Estimates from a network trained on simulations for possibly hypothetical materials (not simulated directly)

When KMnUO6 (space group P312) is calculated with ML-r²SCAN shifted to the HSE06 gap, the index of refraction at 589 nm is 2.20. We ran ML-r²SCAN+rVV10 on TlScF6 (space group R-3) and found that its crystal density is 5.09 g/cc.